Surrogate-model predictions for known or invented materials

compound, space group, system, theory, result
Ba2Y2O5, C2/m, at 300 K, ML-DFT-r2SCAN, v_median of heat-carrying phonons 2.70 km/s
Cs2ZnF4, Pbam, -, ML-DFT-r2SCAN, total infrared absorption intensity 1265 km/mol
MnW3C8, I4/m, -, ML-DFT-r2SCAN, "constant-volume specific heat (Cv, 298 K) 0.273 kJ/(kg K)"
Hf2Ti4GaGeCN, "P4mm, no. 99", -, ML-DFT-r2SCAN, imaginary dielectric function ε2 (interband only) at 0.5 eV 48
RbIn3S5, "P2_1/c, no. 14", -, ML-r2SCAN+rVV10 with independent particles and HSE06's gap, Abbe value 12.3
sodium nickel carbonophosphate, "P2_1/m, no. 11", -, ML-r2SCAN+U, "constant-volume specific heat (Cv, 298 K) 0.796 kJ/(kg K)"
Au13Fe2, "P-1, no. 2", -, ML-DFT-r2SCAN, rms electron group velocity at EF 5.91 ×10⁵ m/s
Na16Ba6N, Im-3m, -, ML-DFT-r2SCAN, longitudinal speed of sound 2.76 km/s
Sc12Ti3Fe5Ni3Be, "R3m, no. 160", -, ML-DFT-r2SCAN, "lowest energy among non-FM spin configurations, referenced to FM -4 meV per magnetic atom"
BaCaAuIn2, P4/mmm, -, ML-DFT-r2SCAN, elastic modulus c66 19.6 GPa
BaCa2V2O8, "R-3m, no. 166", -, ML-r2SCAN shifted to the HSE06 gap, refractive index along the c axis at 589 nm 2.05
C14H10Hf4O6Ca, "P-1, no. 2", -, ML-r2SCAN with spin–orbit coupling, conduction-band spin-splitting constant α 0.0000 eV Å